Machine-learning estimates for known or invented materials

Within ML-r²SCAN+rVV10, B2 NdHg(110) deposited on cubic RuSi(110) is found to have a shortest distance across of 2.68 Å.

Within ML-r²SCAN+U shifted to the HSE06 gap, triclinic CuMg2(AsO4)2 (P-1) is found to have a predicted onset above band gap of 0.115 eV.

Gd3NiGaS7 (P63) was studied in ML-HSE06, where its reflectance below the gap equals 0.191.

monoclinic La5Y6Al2Pt (C2/m) was studied in ML-r²SCAN, where its permittivity at 633 nm (ε2) equals 20.9.

TiNi5Cu4 (Cmmm) was studied in ML-r²SCAN, where its density equals 8.81 g/cm³.

Within ML-r²SCAN, orthorhombic TiPt2 (Cmcm) is found to have a vibrational free energy (200 K) of -2.8 meV/atom.

Within ML-r²SCAN, YZr5Ru4 (P4/mmm) is found to have a colour CIELAB (L*) of 77.6.

Within ML-r²SCAN, orthorhombic Sr3Pt2Au (Cmmm) is found to have an interband ε2 (1.5 eV) of 14.7.